* KYNbO2 (P1): ML-r²SCAN states at Fermi level 0.204 per eV per atom
* TiPd₂Ag (P4/mmm): ML-r²SCAN states at Fermi level 0.61 per eV per atom
* Sr4Mg4Al9In (P4/mmm): ML-r²SCAN states at Fermi level 0.344 per eV per atom
* Ba₇Mg₂Zn₇Ir (R-3m): ML-r²SCAN states at Fermi level 0.71 per eV per atom